Estimated by a model fitted to DFT

Pnnm PtGe2(110) on Fm-3m Pt(100) was studied in estimated r²SCAN+rVV10, where its work of separation equals 3.77 J/m².